Calculated results with some random noise added

We ran approximate HSE06 on an Al(Ti)-Vac(Sr) pair in antiferrodistortive SrTiO3 (remark: sensitive to the host's soft mode; the perfect host can distort, which the reference lacks; the host may rearrange around Al_Ti–v_Sr(0); the host may rearrange around v_Sr(0)) and found that its pair binding energy (energy released on pairing) for Fermi level at the host's own trapped hole's level is 0.53 eV.

When a F(O)-H(i) pair in C-type Sc2O3 is calculated with approximate HSE06, the pair binding energy (energy released on pairing) for Fermi level at the host's own trapped hole's level is -0.34 eV.

When F on O's site next to Zn on In's site in bixbyite In2O3 (space group Ia-3) is calculated with approximate HSE06 (remark: the host may rearrange around Zn_In(+1)), the pair binding energy (energy released on pairing) for Fermi level at the host's own trapped hole's level is -0.09 eV.

When C on N's site next to O on N's site in Si2N2O (space group Cmc21) is calculated with approximate HSE06, the pair binding energy (energy released on pairing) for (C(N)-O(N))[2−] from C(N)[−] + O(N)[−] is -0.37 eV.

We ran approximate HSE06 on an Y(Zr)-Vac(O) pair in HfZrO4 (space group Pc, #7) (an ordered alloy) and found that its pair binding energy (energy released on pairing) for E_F at midgap is 0.55 eV.

When F on O's site next to Li on Zn's site in InGaZnO4 (space group P2/m) (an ordered alloy) is calculated with approximate HSE06, the pair binding energy (energy released on pairing) for (F(O)-Li(Zn))[+] from F(O)[+] + Li(Zn)[0] is 0.26 eV.

When O on N's site next to a vacancy of N in beta-Si3N4 (space group P63/m) is calculated with approximate HSE06 (remark: the host may rearrange around O_N–v_N(-4); O_N–v_N(-4) may not be converged; the host may rearrange around O_N(-3); some electrons of O_N(-3) may be the host's own), the pair binding energy (energy released on pairing) for (O(N)-Vac(N))[4−] from O(N)[3−] + Vac(N)[−] is 0.88 eV.

We ran approximate HSE06 on Cl on S's site next to a vacancy of S in 2H-MoS2 (space group P63/mmc) and found that its pair binding energy (energy released on pairing) for neutral pair from neutral constituents is 0.7 eV.

When a Si(B)-Si(B) pair in h-BN (space group P63/mmc, #194) is calculated with approximate HSE06, the pair binding energy (energy released on pairing) for neutral pair from neutral constituents is 1.63 eV.

We ran approximate HSE06 on In on Ga's site next to In on Ga's site in β-Ga2O3 (space group C2/m) and found that its pair binding energy (energy released on pairing) for (In(Ga)-In(Ga))[0] from In(Ga)[0] + In(Ga)[0] is 0.51 eV.

When a Te(As)-Vac(As) pair in zinc-blende GaAs is calculated with approximate HSE06 (remark: the host may rearrange around Te_As–v_As(0); Te_As–v_As can rearrange into a lower defect; v_As can rearrange into a lower defect), the pair binding energy (energy released on pairing) for neutral pair from neutral constituents is 0.66 eV.

When a F(O)-F(O) pair in wurtzite ZnO is calculated with approximate HSE06, the pair binding energy (energy released on pairing) for neutral pair from neutral constituents is -0.73 eV.

When a Ca(Ga)-F(N) pair in α-GaN is calculated with approximate HSE06, the pair binding energy (energy released on pairing) for (Ca(Ga)-F(N))[−] from Ca(Ga)[−] + F(N)[0] is 1.02 eV.

When a N(C)-P(C) pair in C (space group Fd-3m, #227) is calculated with approximate HSE06, the pair binding energy (energy released on pairing) for (N(C)-P(C))[+] from N(C)[0] + P(C)[+] is 0.81 eV.

When a Hf(Al)-Zn(Al) pair in w-AlN is calculated with approximate HSE06, the pair binding energy (energy released on pairing) for E_F at the VBM is 0.36 eV.